formula	symmetry	theory	birefringence at 589 nm
LaIBr$_{2}$	P2$_{1}$/m, No. 11	ML-r2SCAN+rVV10 shifted to the HSE06 gap	0.095
BaMg2F8	C2/m	ML-r2SCAN shifted to the HSE06 gap	0.60
ordered BaTi$_{0.5}$Zr$_{0.5}$N$_{2}$	P2/m, No. 10	ML-r2SCAN shifted to the HSE06 gap	0.32
sodium bismuth titanium oxide Na$_{2}$Bi$_{2}$Ti$_{3}$O$_{10}$	Pc, No. 7	ML-r2SCAN+rVV10 shifted to the HSE06 gap	0.064
Rb$_{4}$U$_{4}$GeMo$_{2}$O$_{22}$	Cm, No. 8	ML-r2SCAN shifted to the HSE06 gap	0.041
calcium aluminum oxide CaAl$_{2}$O$_{4}$	P6$_{1}$22, No. 178	ML-r2SCAN shifted to the HSE06 gap	0.0092
SnMgCr(PO4)2	P21/c	ML-r2SCAN+U shifted to the HSE06 gap	0.032
RbCuSmFeO$_{6}$	Pc, No. 7	ML-r2SCAN+U shifted to the HSE06 gap	0.84
Ge3H6N2O4	P21/c	ML-r2SCAN+rVV10 shifted to the HSE06 gap	0.046
zirconium beryllium platinum sulfide ZrBePt$_{4}$S$_{7}$	Cc, No. 9	ML-r2SCAN shifted to the HSE06 gap	0.48
Zn$_{4}$As$_{2}$Se	P4$_{2}$/nmc, No. 137	ML-r2SCAN+rVV10 shifted to the HSE06 gap	0.131
cesium potassium arsenide Cs$_{2}$KAs	P6$_{3}$/mmc, No. 194	ML-r2SCAN+rVV10 shifted to the HSE06 gap	0.34